PaTaAg₂W₂O₁₂ (space group P2₁), temperature: 300 K / ML-r²SCAN / lattice contribution to thermal conductivity in the isotopically pure limit 1.29 W/mK
Zn₂P₂S₆ (space group C2/m), temperature: 300 K / ML-r²SCAN+rVV10 / lattice contribution to thermal conductivity in the isotopically pure limit 1.76 W/mK
ZnSiS₃ (space group P3̄m1) / ML-r²SCAN / directionally averaged lattice thermal conductivity κl at 300 K for a monoisotopic composition (Peierls–Boltzmann equation, r2SCAN) 5.4 W/mK
Ba₄Te₂SeS (space group P2/m), temperature: 300 / ML-r²SCAN+rVV10 / directionally averaged lattice thermal conductivity κl at 300 K for a monoisotopic composition (Peierls–Boltzmann equation, r2SCAN) 3.7 W/mK
ZnAl₂SnSb₄ (space group P4̄2m), temperature: 300 K / ML-r²SCAN / lattice contribution to thermal conductivity in the isotopically pure limit 23.1 W/mK
ZnBe₇O₈ (space group P4̄m2) / ML-r²SCAN / directionally averaged lattice thermal conductivity κl at 300 K for a monoisotopic composition (Peierls–Boltzmann equation, r2SCAN) 75 W/mK
CdMg₂Te₃ (space group Cc) / ML-r²SCAN / directionally averaged lattice thermal conductivity κl at 300 K for a monoisotopic composition (Peierls–Boltzmann equation, r2SCAN) 5.0 W/mK
MgAs₂N₄ (space group R3̄), temperature: 300 K / ML-r²SCAN / lattice contribution to thermal conductivity in the isotopically pure limit 25.7 W/mK